# Output of a DFT surrogate for materials that may not exist (not first-principles results)

orthorhombic Ba₂O₇Ta₂ (space group No. 71) | ML-r2SCAN+rVV10 | effective mass of holes 2.33 m₀
rhombohedral As₉Au₁₈Cl₅H₃₂U (space group No. 155) | ML-r2SCAN+rVV10 | effective mass of holes 2.57 m₀
Mg3ZnSe4O16 (space group Cmcm) | ML-r2SCAN meta-GGA | effective mass of holes 3.6 m₀
triclinic C₁₁H₁₀Cl₂O₂ (space group No. 2) | ML-r2SCAN+rVV10 | effective mass of holes 8.8 m₀
monoclinic GeS₄Tl₄ (space group No. 14) | ML-r2SCAN+rVV10 | effective mass of holes 1.36 m₀
cubic Ca₂HfO₆Pt (space group No. 225) | ML-r2SCAN meta-GGA | effective mass of holes 2.03 m₀
orthorhombic B₂BaNi₂O₆ (space group No. 19) | ML-r2SCAN meta-GGA | effective mass of holes 9.7 m₀
rhombohedral I₄Sb₂SeSn₃ (space group No. 160) | ML-r2SCAN+rVV10 | effective mass of holes 0.35 m₀
orthorhombic Ag₂Br₂HgSe (space group No. 36) | ML-r2SCAN+rVV10 | effective mass of holes 2.11 m₀
orthorhombic AgCaF₃ (space group No. 62) | ML-r2SCAN+U | effective mass of holes 9.6 m₀
monoclinic Ca₃Cd₃SSe₂Te₆ (space group No. 5) | ML-r2SCAN meta-GGA | effective mass of holes 0.77 m₀
orthorhombic O₅P₂Si (space group No. 36) | an ML model of a calculation of effective masses (r2SCAN on PBE0's structure, without spin-orbit coupling) | average effective mass of holes 1.56 m₀
tetragonal Cs₃I₃O₃₈Rb₇Ti₁₁ (space group No. 83) | ML-r2SCAN meta-GGA | effective mass of holes 6.2 m₀
triclinic Cs₄F₁₈Hf₂In₂Sr (space group No. 2) | ML-r2SCAN meta-GGA | effective mass of holes 14.3 m₀
Rb2KGaSb2 (space group Ibam) | ML-r2SCAN+rVV10 | effective mass of holes 1.40 m₀
Ca2AgLaSe4 (space group P2/m) | ML-r2SCAN+rVV10 | effective mass of holes 0.81 m₀